1. a-ZrO2 with a Hf3Ta overlayer, with 7 interfacial O atoms per nm²: ML-r2SCAN (remark: a learned potential made the glass; this method failed a lab check) effective workfunction Φ_eff 3.56 eV